At the ML-G0W0 with spin-orbit coupling level, orthorhombic ordered GeSe₀.₅Te₀.₅ (No. 58) shows a predicted band gap of 0.63 eV.
According to ML-HSE06, Cu2P5O15 (P2/c) has a predicted band gap of 0.71 eV.